ML-RPBE gives the (100) face of orthorhombic TaTiTmO6 (Cmmm, no. 65) an adsorption energy of H by RPBE of 0.24 eV. ML-RPBE gives the (10-12) face of hexagonal BiZn2Au (P63/mmc, no. 194) an adsorption energy of H by RPBE of 0.30 eV. ML-RPBE predicts that the (100) face of monoclinic AuNaP2 (C2/c, no. 15) has an adsorption energy of NH by RPBE of 0.92 eV. ML-RPBE gives the (01-13) face of trigonal Bi2Sr5Se2S6 (P-3m1, no. 164) an adsorption energy of O by RPBE of 1.18 eV. ML-RPBE predicts that the (100) face of cubic Ti4GaTe8 (F-43m, no. 216) has an adsorption energy of O by RPBE of -0.48 eV. ML-RPBE predicts that the (131) surface of Sc3Fe2Si3 (Cmcm) has an adsorption energy of H by RPBE of -0.88 eV. an ML model of the study of adsorption in HSE06+D4 (starting from r2SCAN+rVV10's structures) predicts that the (101) face of orthorhombic SnCoLa (Pnma, no. 62) has an adsorption energy of O by HSE06+D4 of -1.72 eV. ML-RPBE predicts that the (111) surface of HfZr3Rh28 (Fm-3m) has an adsorption energy of CH3 by RPBE of 0.49 eV. ML-RPBE gives the (100) surface of ZnFe4Al8 (I4/mmm) an adsorption energy of HCOO by RPBE of -1.85 eV. an ML model of the study of adsorption in HSE06 (starting from r2SCAN+rVV10's structures) predicts that the (102) face of tetragonal Cd2TeS (I-42d, no. 122) has an adsorption energy of S by HSE06 of 0.90 eV. an ML model of the study of adsorption in HSE06 (starting from r2SCAN+rVV10's structures) gives the (20-1) surface of Li2Se (C2/m) an adsorption energy of S by HSE06 of 0.58 eV. ML-r2SCAN meta-GGA predicts that the (0001) face of hexagonal CaScCH (P63mc, no. 186) has an adsorption energy of H2O by r2SCAN of -0.96 eV. ML-r2SCAN meta-GGA predicts that the (111) surface of Ac2Ga4O9 (C2/m) has an adsorption energy of F by r2SCAN of 0.12 eV. ML-RPBE gives the (10-12) face of trigonal Rh3Mn2Sb (P-3m1, no. 164) an adsorption energy of CO by RPBE of -1.55 eV. an ML model of the study of adsorption in HSE06+D4 (starting from r2SCAN's structures) gives the (10-2) face of monoclinic BiAgP2Se6 (C2, no. 5) an adsorption energy of CO by HSE06+D4 of -0.38 eV. an ML model of the study of adsorption in HSE06 (starting from r2SCAN's structures) gives the (001) face of orthorhombic NiTe (nickel monotelluride) (Cmcm, no. 63) an adsorption energy of H by HSE06 of 0.02 eV. an ML model of the study of adsorption in HSE06+D4 (starting from r2SCAN's structures) gives the (101) face of tetragonal SiSn2GeO8 (P42/mnm, no. 136) an adsorption energy of CO by HSE06+D4 of -0.92 eV. ML-r2SCAN meta-GGA predicts that the (001) face of monoclinic Fe2Cr3CaB7 (P21/m, no. 11) has an adsorption energy of N by r2SCAN of -1.36 eV. an ML model of the study of adsorption in HSE06+D4 (starting from r2SCAN's structures) gives the (11-20) face of rhombohedral Mo6CeS8 (R-3, no. 148) an adsorption energy of H by HSE06+D4 of 0.05 eV. ML-r2SCAN meta-GGA gives the (110) face of tetragonal TlPt5Se (P4/mmm, no. 123) an adsorption energy of S by r2SCAN of -1.68 eV. ML-RPBE gives the (0001) face of rhombohedral Ga4Pd7Dy (R-3m, no. 166) an adsorption energy of O by RPBE of -0.22 eV. ML-r2SCAN meta-GGA gives the (20-1) face of monoclinic Y6MgCo2Te4Ru2Pt (Pm, no. 6) an adsorption energy of O by r2SCAN of -2.05 eV. an ML model of the study of adsorption in HSE06 (starting from r2SCAN's structures) predicts that the (211) face of cubic ZnBi3Ba4O12 (Im-3m, no. 229) has an adsorption energy of H by HSE06 of -1.83 eV. ML-RPBE predicts that the (0001) face of trigonal Zr3CoS6 (P31m, no. 157) has an adsorption energy of CO by RPBE of -0.90 eV.